Surrogate-model predictions for possibly hypothetical materials (not first-principles results):

ML-DFT-r2SCAN predicts that As4 Li1 Ta2 Y1 (space group P2/m) has a R at λ = 450 nm of 35.9 %. ML-DFT-r2SCAN gives Al4 Ni1 Pt1 Tb2 (space group P4mm) a R at λ = 450 nm of 49.0 %. ML-r2SCAN+rVV10 gives ScThTe4 (space group P2/m) a R at λ = 450 nm of 32.9 %. ML-DFT-r2SCAN gives TiVBiAl (space group F-43m) a R at λ = 450 nm of 50.5 %.